Learned estimates of DFT results for known or invented materials (not simulated directly):

According to ML-r²SCAN with HSE06 band edges, TiS on CdS(0001) (remark: this method failed a lab check) has an electron barrier of -0.15 eV.

At the ML-r²SCAN with HSE06 band edges level, a pentatungsten trisilicide/aluminum phosphide (110) Schottky junction (remark: this method failed a lab check) shows an electron barrier of 0.69 eV.

According to ML-r²SCAN with HSE06 band edges, a LaRu₂/diamond(111) Schottky junction (remark: this method failed a lab check) has an electron barrier of 3.96 eV.

According to ML-r²SCAN with HSE06 band edges, AuGa2 on diamond(001) (remark: this method failed a lab check) has an electron barrier of 4.64 eV.

According to ML-r²SCAN with HSE06 band edges, a ZrVSi/AlGaSb₂(110) Schottky junction (remark: this method failed a lab check) has an electron barrier of 0.39 eV.

According to ML-r²SCAN with HSE06 band edges, an indium triphosphide/germanium(110) Schottky junction (remark: this method failed a lab check) has an electron barrier of 0.49 eV.

According to ML-r²SCAN with HSE06 band edges, a nickel monoboride/c-BN(110) Schottky junction (remark: this method failed a lab check) has an electron barrier of 2.91 eV.

According to ML-r²SCAN with HSE06 band edges, an yttrium monoselenide/silicon(100) Schottky junction (remark: this method failed a lab check) has an electron barrier of 0.47 eV.

At the ML-r²SCAN with HSE06 band edges level, NbRh on H-terminated diamond(111) (remark: this method failed a lab check) shows an electron barrier of 4.34 eV.

According to ML-r²SCAN with HSE06 band edges, AuAl2 on ZnS(110) (remark: this method failed a lab check) has an electron barrier of 1.28 eV.

At the ML-r²SCAN with HSE06 band edges level, Hf2Ga3 on InGaP2(110) (remark: this method failed a lab check) shows an electron barrier of 0.76 eV.

According to ML-r²SCAN with HSE06 band edges, Re3B on ZnO(10-10) (remark: this method failed a lab check) has an electron barrier of -0.03 eV.

According to ML-r²SCAN with HSE06 band edges, a lanthanum monotelluride/In₂AsP(001) Schottky junction (remark: this method failed a lab check) has an electron barrier of -0.20 eV.

According to ML-r²SCAN with HSE06 band edges, ZrIr3 on Ga2AsP(110) (remark: this method failed a lab check) has an electron barrier of 0.93 eV.

At the ML-r²SCAN with HSE06 band edges level, a thallium/AlGaN₂(0001) Schottky junction (remark: this method failed a lab check) shows an electron barrier of 1.19 eV.

At the ML-r²SCAN with HSE06 band edges level, a nickel/6H-SiC(0001) Schottky junction (remark: this method failed a lab check) shows an electron barrier of 1.44 eV.

According to ML-r²SCAN with HSE06 band edges, an iron/4H-SiC(0001̄) Schottky junction (remark: this method failed a lab check) has an electron barrier of 1.25 eV.

According to ML-r²SCAN with HSE06 band edges, a NbCrN/6H-SiC(0001̄) Schottky junction (remark: this method failed a lab check) has an electron barrier of 1.28 eV.

According to ML-r²SCAN with HSE06 band edges, MgRh on InAlP2(001) (remark: this method failed a lab check) has an electron barrier of 1.08 eV.

According to ML-r²SCAN with HSE06 band edges, a ScGa/6H-SiC(0001) Schottky junction (remark: this method failed a lab check) has an electron barrier of 0.93 eV.

According to ML-r²SCAN with HSE06 band edges, a TaPt₃/silicon(111) Schottky junction (remark: this method failed a lab check) has an electron barrier of 0.68 eV.

At the ML-r²SCAN with HSE06 band edges level, a niobium dihydride/4H-SiC(0001̄) Schottky junction (remark: this method failed a lab check) shows an electron barrier of 1.18 eV.

According to ML-r²SCAN with HSE06 band edges, a vanadium dihydride/diamond(111) Schottky junction (remark: this method failed a lab check) has an electron barrier of 4.27 eV.

According to ML-r²SCAN with HSE06 band edges, a CaGe/AlGaSb₂(110) Schottky junction (remark: this method failed a lab check) has an electron barrier of 0.28 eV.